Surrogate-model predictions

vanadium nitride (100) [Fm-3m] grown on zirconium silicon sulfide (001) [P4/nmm]; ML-predicted r2SCAN+rVV10; work of separation 0.71 J m⁻²
Fm-3m LaSb(100) on I4/mmm Ca4P2O(110); ML-predicted r2SCAN+rVV10 (remark: this method failed a lab check: work of separation); work of separation 0.51 J m⁻²
Nb₃Se₄(10-10) [P6₃/m] grown on Sm₂O₂Te(103) [I4/mmm]; ML-predicted r2SCAN+rVV10 (remark: this method failed a lab check: work of separation); work of separation 1.04 J m⁻²
Cmcm CrB(010) on P4/mbm V3B2(100); ML-predicted r2SCAN+rVV10; work of separation 6.46 J m⁻²
aluminum(100) [Fm-3m] grown on dimolybdenum nitride (100) [I4₁/amd]; ML-predicted r2SCAN+rVV10; work of separation 2.95 J m⁻²
niobium nitride (10-10) [P-6m2] grown on SrNbO₃(010) [Pnma]; ML-predicted r2SCAN+rVV10; work of separation 2.59 J m⁻²
Pt(001) on TaSi2(0001) (C40 structure); ML-predicted r2SCAN+rVV10 (remark: this method has passed no lab check, and failed one on pairs that react); work of separation 5.2 J m⁻²
Fd-3m YIr2(110) on Cmcm ScGe(001); ML-predicted r2SCAN+rVV10; work of separation 3.91 J m⁻²
cadmium(0001) on a zinc fluoride (110) (rutile type) substrate; ML-predicted r2SCAN+rVV10 (remark: this method failed a lab check: a work of adhesion's change between two substrates); work of separation 0.5 J m⁻²
KHgF₃(100) [Pm-3m] grown on cesium hydride (100) [Fm-3m]; ML-predicted r2SCAN+rVV10; work of separation 1.93 J m⁻²
Fm-3m TaC(100) on Fm-3m NdSb(100); ML-predicted r2SCAN+rVV10; work of separation 1.28 J m⁻²
cobalt(0001) on a lithium chloride (110) (rock salt type) substrate; ML-predicted r2SCAN+rVV10 (remark: this method failed a lab check: a work of adhesion's change between two substrates); work of separation 0.62 J m⁻²
beryllium aluminate (010) [Pnma] grown on sodium iodide (100) [Fm-3m]; ML-predicted r2SCAN+rVV10; work of separation 0.65 J m⁻²
lanthanum indate (110) [Pnma] grown on AlGa₃N₄(010) [Cm] [wurtzite (11-20)]; ML-predicted r2SCAN+rVV10; work of separation 2.27 J m⁻²
niobium diboride (10-11) [P6/mmm] grown on iron borate (10-14) [R-3c]; ML-predicted r2SCAN+rVV10 (remark: this method failed a lab check: work of separation); work of separation 1.45 J m⁻²
yttrium dihydride (111) [Fm-3m] grown on sodium iodide (100) [Fm-3m]; ML-predicted r2SCAN+rVV10 (remark: this method failed a lab check: work of separation); work of separation 0.27 J m⁻²
Pbcn Mo2C(010) on P63/mmc AlTi4N3(0001); ML-predicted r2SCAN+rVV10; work of separation 5.06 J m⁻²
copper(001) on a lead fluoride (111) (fluorite type) substrate; ML-predicted r2SCAN+rVV10 (remark: this method failed a lab check: a work of adhesion's change between two substrates); work of separation 0.73 J m⁻²
SrMg₂Sb₂(10-11) [P-3m1] grown on tin niobate (001) [C2/c]; ML-predicted r2SCAN+rVV10; work of separation 1.07 J m⁻²
silver(100) [Fm-3m] grown on neodymium niobate (010) [C2/c]; ML-predicted r2SCAN+rVV10 (remark: this method failed a lab check: work of separation); work of separation 0.61 J m⁻²
LaCuO₃(11-20) [R-3c] grown on gallium antimonide (110) [F-43m]; ML-predicted r2SCAN+rVV10 (remark: this method failed a lab check: work of separation); work of separation 1.58 J m⁻²
Cmcm La3TaO7(110) on P-3m1 La2O2S(0001); ML-predicted r2SCAN+rVV10; work of separation 0.95 J m⁻²
diyttrium carbide (0001) [R-3m] grown on copper zinc silicon sulfide (010) [Pmn2₁]; ML-predicted r2SCAN+rVV10 (remark: this method failed a lab check: work of separation); work of separation 1.57 J m⁻²
antimony triiodide (0001) [R-3] grown on SrMg₂Bi₂(0001) [P-3m1]; ML-predicted r2SCAN+rVV10; work of separation 0.31 J m⁻²